These calculated values have been blurred a little, so none is exact

approximate HSE06 run on wurtzite GaN, carbon-magnesium pair (C(Ga)–Mg(Ga)) finished: donor level (0/+) above Ev = 0.95 eV
approximate HSE06 run on zircon (ZrSiO4), fluorine-hydrogen pair (F(O)–H(i)) finished: acceptor level (-/0) above Ev = 5.63 eV
approximate HSE06 run on ZrHfO4 in Pc, #7, tungsten-vacancy pair (W(Hf)–V(O)), ordered mixed crystal (remark: some electrons of W_Hf–v_O(-3) may be the host's own) finished: triple acceptor level (3-/2-) above Ev = 5.03 eV
approximate HSE06 run on tetragonal rutile SnO2, aluminum-aluminum pair (Al(Sn)–Al(Sn)) finished: double acceptor level (2-/-) above Ev = 1.36 eV